Surrogate-model predictions for real and hypothetical materials.

crystal  space group  case  method  remark  result
Sc7CuO12  P63, hexagonal  -  ML-r²SCAN  -  high-frequency dielectric constant ε_∞ 5.62
RbNbO3  P63mc  Cl on O's site  ML-HSE  further charges may be stable  (+1/0) defect level above the top of the valence band 3.60 eV
TbScO3  Pnma  -  ML-r2SCAN+U  without LO-TO splitting  highest phonon wavenumber at q = 0 (without LO–TO splitting) 676 cm⁻¹
Ag0.5K0.5TaO3–Pb0.5Sr0.5SnO3 heterointerface on a (001) NdScO3 substrate  -  -  an ML model of a dielectric-dependent hybrid + SOC  this method failed a lab check  conduction-band offset (Sr0.5Pb0.5SnO3 minus K0.5Ag0.5TaO3) 0.11 eV
LaBiO4  P21/c  -  ML-r2SCANh  -  static relative permittivity 18.3
FeScAs  P63/mmc, hexagonal  -  ML-HSE  -  predicted electronic band gap 0.00 eV
AgLi4F5(1 0 -1) surface  C2/m, monoclinic  from the bulk band edges  ML-HSE  -  ionisation energy 6.30 eV
cubic GaN (110)/CuInS2 (110) junction  -  -  ML-r2SCAN+rVV10  this method failed a lab check  ideal work of separation (W_sep) 1.23 J/m^2
amorphous H49Cu27Si24 at 2.188 g/cm³  -  -  ML-r2SCAN+rVV10  a learned potential made the glass  Young's modulus (Y) 94 GPa
In0.4375Ga0.5625As/In0.875Ga0.125As0.5P0.5 on In0.5Al0.5As(001)  -  -  ML-HSE06 + SOC  this method failed a lab check  valence-band offset (In0.4375Ga0.5625As minus In0.875Ga0.125As0.5P0.5) 0.17 eV
NiP on an InAlAs2 (110) substrate  -  -  ML-r²SCAN  -  interface energy 1.08 J/m^2
Sr (111)–IrO2 (110) interface  -  -  ML-r2SCAN+rVV10  this method failed a lab check  separation work 3.71 J/m^2